Estimated by a model fitted to DFT

Formula & Functional & Remark & W_sep [J/m2] \\
\hline
F-43m InP(110) on I-42d ZnSiAs2(101) & surrogate r2SCAN+rVV10 & - & 0.93 \\
Dy(10-11) [P6_3/mmc] with a ZrSi2(010) [Cmcm] overlayer & surrogate r2SCAN+rVV10 & - & 3.35 \\
C2/m CuAl(10-1) on P4/mbm Nb3B2(100) & surrogate r2SCAN+rVV10 & - & 3.76 \\
TaO2(110) [P4_2/mnm] with a MoP(10-11) [P-6m2] overlayer & surrogate r2SCAN+rVV10 & - & 1.79 \\
LaPb3(110) [Pm-3m] with a TiH2(101) [I4/mmm] overlayer & surrogate r2SCAN+rVV10 & - & 1.16 \\
V(100) [Im-3m] with a Ti2C(100) [Fd-3m] overlayer & surrogate r2SCAN+rVV10 & - & 4.94 \\
NaBr(100) [Fm-3m] with a FeSe2(101) [Pnnm] overlayer & surrogate r2SCAN+rVV10 & - & 0.45 \\
K2SO4(100) [Pnma] with a Pt(110) [Fm-3m] overlayer & surrogate r2SCAN+rVV10 & this method failed a lab check: work of separation & 0.34 \\
PdCoO2(01-12) [R-3m] with a NbB2(0001) [P6/mmm] overlayer & surrogate r2SCAN+rVV10 & - & 3.98 \\
YZn(111) [Pm-3m] with a ScNi2(111) [Fd-3m] overlayer & surrogate r2SCAN+rVV10 & - & 3.66 \\
Pm-3m YPd3(110) on P21/c Ba3As14(010) & surrogate r2SCAN+rVV10 & this method failed a lab check: work of separation & 1.82 \\
LaMg(110) [Pm-3m] with a ScAl3(110) [Pm-3m] overlayer & surrogate r2SCAN+rVV10 & - & 2.45 \\